Surrogate-model predictions

Calculations on F migration by the vacancy mechanism in NiSi2 [Fm-3m] (fluorite-type, on Ni's site, paired with a vacancy of Ni) with surrogate r²SCAN yield a migration barrier of 2.77 eV.
Calculations on vacancy-mediated arsenic diffusion on the oxygen sublattice in strontium titanate [I4/mcm] (tetragonal, singly positive) with ML-predicted r²SCAN yield a migration barrier of 1.47 eV.
With ML-predicted HSE06, we obtain for vacancy-mediated silicon diffusion on the calcium sublattice in calcium fluoride [Fm-3m] (fluorite-type, net charge 0) a migration barrier of 2.07 eV.
With ML-estimated r²SCAN, we obtain for Te migration by the interstitial mechanism in Ge [Fd-3m] (diamond-cubic, charge 0) a migration barrier of 1.3 eV.
Calculations on iodine interstitial migration in gallium nitride [P63mc] (wurtzite, triply positive) with ML-predicted r²SCAN yield a migration barrier of 1.46 eV.
Calculations on vacancy-mediated iron diffusion on the indium sublattice in indium oxide [Ia-3] (bixbyite, net charge -4) with surrogate r²SCAN yield a migration barrier of 1.88 eV.
Calculations on Ru migration by the interstitial mechanism in GaP [F-43m] (zinc-blende, charge +1) with ML-estimated r²SCAN yield a migration barrier of 0.93 eV.
Calculations on strontium interstitial migration in zinc oxide [P63mc] (wurtzite, doubly positive) with ML-r²SCAN yield a migration barrier of 0.7 eV.